Formula, Symmetry, System, Theory, Remark, Result
K3Sc3PoS5, P21/m, "neutral S vacancy defect (VS), S-rich regime", ML-r²SCAN, -, E_f 4.64 eV
a-Si0.63Y0.26Al0.11ON0.54, -, -, ML-r²SCAN, a learned potential made the glass, static k value 10.0
CaO, Fm-3m, (110) surface, ML-r²SCAN, -, surface energy per unit area 1.46 J/m^2
RuAl (100) on a SrTl (111) substrate, -, -, ML-r2SCAN+rVV10, this method failed a lab check, work of separation (WoS) 3.13 J/m^2
Ba4Co7Si3P3, C2/m, -, ML-r²SCAN, -, bulk modulus B 67 GPa
gallium palladium germanide (GaPd2Ge), Pnma, (101) surface plane, ML-r²SCAN, -, surface energy per unit area 1.12 J/m^2
V2CrCoMn2Ga2, P-4m2, -, ML-r²SCAN, -, bulk modulus B 112 GPa
Na3GaB4O9, P21/m, evaluated at temperature T = 300 K, ML-r²SCAN, -, lattice thermal conductivity κ_l in the absence of isotopic disorder 2.39 W/(m·K)